Estimates, from a fitted model

ML-estimated highest Raman-active frequency [THz]:
S3Tm, 14.4
cubic Na2WCl6 (space group #225), 10.4
Cs2LiMn(GeN)6, 24.2
Sc8Ni5C12, 32.7
Sr3AlHO4, 35.1
Ca0.86Fe0.14O, 15.0
Fe2GeS0.08O3.92, 23.4
orthorhombic LiSCN (space group #62), 64.4